Crystal  Method  Unrelaxed work of separation [J/m²]
TaS2/ML MoS2 junction  ML-r2SCAN+rVV10  0.32
monolayer ZrNCl on Sn(101)  ML-r2SCAN+rVV10  0.26
TaN(110)/ML α-In2Se3 (tetrahedral In down) junction  ML-r2SCAN+rVV10  4.72
Pd(100)/ML ZrS2 junction  ML-r2SCAN+rVV10  1.79
monolayer GaSe on Rh(100)  ML-r2SCAN+rVV10  1.29
monolayer ZrS2 on Y(10-10)  ML-r2SCAN+rVV10  3.11
PdBi2/ML BiOI junction  ML-r2SCAN+rVV10  0.29
NbN(100)/ML SnSe2 junction  ML-r2SCAN+rVV10  2.34
Nb2CS2/ML PdSe2 junction  ML-r2SCAN+rVV10  0.31
monolayer MoTe2 on TaSe2  ML-r2SCAN+rVV10  0.34
Ni(111)/ML MoSi2N4 junction  ML-r2SCAN+rVV10  0.52
Pt(100)/ML BiOCl junction  ML-r2SCAN+rVV10  0.65
Pb(100)/ML HfS2 junction  ML-r2SCAN+rVV10  0.41
Pd(110)/ML antimonene junction  ML-r2SCAN+rVV10  3.13
Ta2Se/ML MoSSe (Se side down) junction  ML-r2SCAN+rVV10  0.34
Co(0001)/ML ZrS2 junction  ML-r2SCAN+rVV10  1.44